Surrogate-model predictions

| crystal | space group | system | method | result |
|---|---|---|---|---|
| wurtzite GaN | P63mc | first-neighbour pair formed by an empty N lattice site and the Br-on-N substitution | estimated HSE06 | binding energy associated with Br_N(0) + v_N(-1) → Br_N–v_N(-1) 1.28 eV |
| 4H-silicon carbide | - | complex formed by a vacant Si site and a vanadium interstitial | ML-estimated HSE06 | binding energy for neutral defects (energy released on pairing) 5.83 eV |